Learned estimates of DFT results (not simulated directly)

We ran ML-HSE on KMoO(PO4)Cl (space group P4/nmm) and found that its high-frequency relative permittivity is 2.84. When Pd4Ni2P3 (space group Amm2) is calculated with ML-r²SCAN, the estimated Eg is 0.00 eV. We ran ML-r²SCAN on Tb10La2Ca3Sr25 (space group Immm) and found that its ΔHf is 0.07 eV per atom. When Zn2Li2Ge2O7 (space group Ama2) is calculated with ML-r2SCAN+rVV10, the compression modulus is 87 GPa. When the (201) surface of La6Ba5Te (space group C2/m) is calculated with ML-r2SCAN+rVV10, the WF is 2.60 eV. We ran ML-r2SCAN+rVV10 on AuNiSr2Si2 (space group P-6m2) and found that its compression modulus is 70 GPa. We ran ML-HSE06 + spin-orbit coupling on a MgxZn1−xO (x = 0.125)/AlxGa1−xN (x = 0.5) heterostructure grown on AlN(0001) (remark: this method failed a lab check) and found that its electron barrier from Mg0.125Zn0.875O into Al0.5Ga0.5N is 0.88 eV. We ran ML-r2SCAN+rVV10 on glassy Zr0.62La0.38O1.81 (remark: a learned potential made the glass) and found that its elastic modulus (E) is 111 GPa. We ran ML-r2SCAN+rVV10 on BaO (001) covered by Cd (0001) (remark: this method failed a lab check) and found that its work of separation is 0.65 J m⁻². When Sn2GaPt9 (space group P4/mmm) is calculated with ML-r²SCAN, the estimated Eg is 0.00 eV. When single-layer PtSe2/Sc (0001) is calculated with ML-r2SCAN+rVV10 with HSE06 band edges (remark: this method failed a lab check), the barrier height ΦBn is 1.38 eV. When Al35O3N33 (space group P3m1) is calculated with ML-r²SCAN, the estimated Eg is 3.82 eV.